None of the values below was calculated or measured; each is a machine-learned estimate of what the named method would yield. Some random noise has been added.

Note that the ML-estimated r2SCAN+rVV10 work of separation (relaxed separated slabs minus the joined interface, per unit area, with the impurity on its preferred side) for Pb(111) on V-terminated V<sub>2</sub>AlC(0001) with an amount of H equivalent to 0.56 ML between them (remark: this method has passed no lab check, and failed one on pairs that react) is 1.8 J/m2.
Based on ML-estimated HSE06, the total neutral-cluster binding energy for a monovacancy with one Mg and one As substituted in its first shell in α-germanium is estimated at about 3.5 eV.
Evaluating the relaxed separation energy per unit area for a film of Cu(111) on baddeleyite-structured HfO<sub>2</sub>(-111) with 1.1e15 atoms/cm² of B at the interface (remark: not checked against measurements) with ML-estimated r2SCAN gives 0.7 J/m2.
Entry for the Au(001)/Li<sub>2</sub>O(110) boundary decorated with S at a coverage of 0.40 ML (remark: not checked against measurements): ML-estimated r2SCAN relaxed work of adhesion = 0.5 J/m2.
With exchange and correlation described by ML-estimated r2SCAN, the interfacial work of separation for the Cr(110)/Zr-terminated Zr<sub>2</sub>SnC(0001) junction incorporating 1.3e15 atoms/cm² of H (remark: not checked against measurements) is 3.2 J/m2.
Checked the ML-estimated r2SCAN segregation energy (best interface site versus semiconductor bulk, negative values favour pile-up) for CuZn on Si(111) with Bi at a site normally held by Si at the interface (remark: an idealized interface) and got about -1.2 eV.
Property: binding energy Eb (neutral defects, energy released on pairing); system: interstitial N next to a Sb atom occupying a C lattice site in 3C-SiC (No. 216); ML-estimated HSE06 value: about 1.08 eV.
